# Neural-network predictions for possibly hypothetical materials (not calculations)

compound & space group & system & method & remark & energy of defect formation with the Fermi level at the gap centre [eV] \\
\hline
AcTaO$_4$ & P2/c & V$_{Ta}$ defect, in the growth that favours it most & ML-r2SCAN with HSE06 band edges & further charges may be stable & 4.39 \\